K2CO3 (space group Cccm) by ML-DFT-HSE06 => estimated band gap E_g 5.7 eV
Na3Y2ScS6 (space group C2/m) by ML-DFT-HSE06 => estimated band gap E_g 3.1 eV
monoclinic TaNpCa4NaN6 (space group C2, No. 5) by ML-DD-r2SCANH with spin-orbit coupling => estimated band gap E_g 2.1 eV
FeIrPd2 (space group P4/mmm) by ML-DFT-HSE06 => estimated band gap E_g 0.0 eV